CoSbO₄ (space group I4₁md) (T = 300 K) was studied in ML-r2SCAN+U, where its 50% quantile of the κL-weighted phonon frequency distribution equals 91 cm⁻¹. Mg₂Si₄SnAs₆ (space group R3̄) (T = 300 K) was studied in ML-r2SCAN+rVV10, where its 50% quantile of the κL-weighted phonon frequency distribution equals 41 cm⁻¹. Sc3Co4BiWO15 (space group C2/c) (at 300 K) was studied in ML-r2SCAN meta-GGA, where its 50% quantile of the κL-weighted phonon frequency distribution equals 58 cm⁻¹. Within ML-r2SCAN+U, SrGePbF₆ (space group P3̄1c) (T = 300 K) is found to have a 50% quantile of the κL-weighted phonon frequency distribution of 33 cm⁻¹. Y₂FeSbO₇ (space group Imma) (T = 300 K) was studied in ML-r2SCAN meta-GGA, where its 50% quantile of the κL-weighted phonon frequency distribution equals 65 cm⁻¹. ZnSnTi₂O₆ (space group C2/c) (T = 300 K) was studied in ML-r2SCAN meta-GGA, where its 50% quantile of the κL-weighted phonon frequency distribution equals 49 cm⁻¹. Cu₂InAlTe₂S₂ (space group P1) (T = 300 K) was studied in ML-r2SCAN meta-GGA, where its 50% quantile of the κL-weighted phonon frequency distribution equals 31 cm⁻¹. SrCeMnCrO6 (space group Pc) (at 300 K) was studied in ML-r2SCAN+U, where its 50% quantile of the κL-weighted phonon frequency distribution equals 62 cm⁻¹.